Estimated by a model fitted to DFT

4H-SiC, first-neighbour pair formed by a single B atom replacing Si and the Se-on-Si substitution; ML-predicted HSE06 (remark: shallow levels aren't counted); E(+1/0) − E_VBM 2.36 eV
Si, vanadium interstitial complexed with the vanadium interstitial; surrogate HSE06; binding energy of the complex for Fermi level in the middle of the gap (energy released on pairing) 0.85 eV
wurtzite GaN, Be atom at an interstitial site paired with a F_i interstitial; surrogate HSE06; binding energy (Fermi level at the conduction band's bottom) 1.62 eV
alpha-quartz SiO2 [P3221], 1NN complex of Ga substituting for O with interstitial C; ML-estimated HSE06; binding energy (Fermi level at mid-gap) 3.96 eV
θ-Al2O3 [C2/m], first-neighbour pair formed by the Sb_Al substitutional defect and F at an interstitial site; ML-predicted HSE06; binding energy when E_F lies at the conduction band's bottom -0.03 eV
monoclinic HfO2 [P21/c], 1NN complex of an interstitial Mn atom with C on the Hf sublattice; surrogate HSE06; binding energy, neutral complex from neutral partners 2.36 eV
rock-salt MgO, substitutional As on the O sublattice next to a Fe interstitial; ML-estimated HSE06; stabilization energy of the pair in As_O(+2) + Fe_i(+3) → As_O–Fe_i(+5) -0.79 eV